formula  functional  remark  electron barrier from the first layer into the second [eV]
SrZrxSn1−xO3 (x = 0.25)/BaxSr1−xZrO3 (x = 0.5) heterostructure (substrate: LaScO3(001))  an ML model of a dielectric-dependent hybrid + spin-orbit coupling  this method failed a lab check  0.34
K0.5Na0.5Nb0.5Sb0.5O3/BaSnO3 on KTa0.25Nb0.75O3(001)  an ML model of a dielectric-dependent hybrid + spin-orbit coupling  this method failed a lab check  -1.04
KNbxSb1−xO3 (x = 0.25)/YInO3 heterostructure (substrate: PbHfO3(001))  an ML model of a dielectric-dependent hybrid + spin-orbit coupling  this method failed a lab check  2.49
LaScO3/CaSnO3 on AgTaO3(001)  an ML model of a dielectric-dependent hybrid + spin-orbit coupling  this method failed a lab check  -2.06
AgNbO3/AgNbxSb1−xO3 (x = 0.25) heterostructure (substrate: KNbO3(001))  an ML model of a dielectric-dependent hybrid + spin-orbit coupling  this method failed a lab check  -0.47
BaSnO3/Ba0.5Ca0.5HfO3 on La0.5Y0.5Ga0.5Sc0.5O3(001)  an ML model of a dielectric-dependent hybrid + spin-orbit coupling  this method failed a lab check  2.56
PbHfO3/KTaO3 heterostructure (substrate: PrScO3(001))  an ML model of a dielectric-dependent hybrid + spin-orbit coupling  this method failed a lab check  -0.50
NaSbO3/LaAlO3 on AgTaO3(001)  an ML model of a dielectric-dependent hybrid + spin-orbit coupling  this method failed a lab check  2.85
Ba0.5Ca0.5Hf0.25Ti0.75O3/Sr0.5Pb0.5HfO3 on BaHf0.25Ti0.75O3(001)  an ML model of a dielectric-dependent hybrid + spin-orbit coupling  this method failed a lab check  1.37
LaAlO3/LaGaO3 heterostructure (substrate: KTaO3(001))  an ML model of a dielectric-dependent hybrid + spin-orbit coupling  this method failed a lab check  0.20
KTaxSb1−xO3 (x = 0.25)/CaSnxGe1−xO3 (x = 0.5) heterostructure (substrate: SrTiO3(001))  an ML model of a dielectric-dependent hybrid + spin-orbit coupling  this method failed a lab check  1.32
Ba0.5Pb0.5Zr0.25Ti0.75O3/BaxSr1−xGeO3 (x = 0.5) heterostructure (substrate: LaInO3(001))  an ML model of a dielectric-dependent hybrid + spin-orbit coupling  this method failed a lab check  -1.64
SrZrxHf1−xO3 (x = 0.25)/KNbO3 heterostructure (substrate: SrHf0.25Ti0.75O3(001))  an ML model of a dielectric-dependent hybrid + spin-orbit coupling  this method failed a lab check  -2.91
CaTixGe1−xO3 (x = 0.75)/YxBi1−xScO3 (x = 0.5) heterostructure (substrate: SrSnO3(001))  an ML model of a dielectric-dependent hybrid + spin-orbit coupling  this method failed a lab check  1.19
PbTiO3/LaAlO3 heterostructure (substrate: Ba0.5Sr0.5TiO3(001))  an ML model of a dielectric-dependent hybrid + spin-orbit coupling  this method failed a lab check  1.87
PbTiO3/BaSnxTi1−xO3 (x = 0.25) heterostructure (substrate: SrZrO3(001))  an ML model of a dielectric-dependent hybrid + spin-orbit coupling  this method failed a lab check  0.09
BaZrO3/Sr0.5Pb0.5Zr0.25Hf0.75O3 heterostructure (substrate: SrTiO3(001))  an ML model of a dielectric-dependent hybrid + spin-orbit coupling  this method failed a lab check  -0.05
BaxCa1−xHfO3 (x = 0.5)/AgTaO3 heterostructure (substrate: SrTiO3(001))  an ML model of a dielectric-dependent hybrid + spin-orbit coupling  this method failed a lab check  -1.81
Ba0.5Pb0.5Sn0.5Ti0.5O3/PbHf0.25Ti0.75O3 on Sr0.5Pb0.5HfO3(001)  an ML model of a dielectric-dependent hybrid + spin-orbit coupling  this method failed a lab check  -0.85
LaScO3/BaxSr1−xHfO3 (x = 0.5) heterostructure (substrate: Ba0.5Pb0.5TiO3(001))  an ML model of a dielectric-dependent hybrid + spin-orbit coupling  this method failed a lab check  -0.77
β-Al0.75In0.5Ga0.75O3/β-Ga2O3 heterostructure (substrate: β-Al0.5Ga1.5O3(−201))  an ML model of a dielectric-dependent hybrid + spin-orbit coupling  this method failed a lab check  -0.14
β-(AlxGa1−x)2O3 (x = 0.375)/β-(AlxGa1−x)2O3 (x = 0.625) heterostructure (substrate: β-Al0.75In0.5Ga0.75O3(010))  an ML model of a dielectric-dependent hybrid + spin-orbit coupling  this method failed a lab check  0.49
KTa0.25Sb0.75O3/SrZr0.25Sn0.75O3 on NdScO3(001)  an ML model of a dielectric-dependent hybrid + spin-orbit coupling  this method failed a lab check  2.60
PbSnO3/BaxPb1−xZrO3 (x = 0.5) heterostructure (substrate: Ba0.5Pb0.5SnO3(001))  an ML model of a dielectric-dependent hybrid + spin-orbit coupling  this method failed a lab check  1.40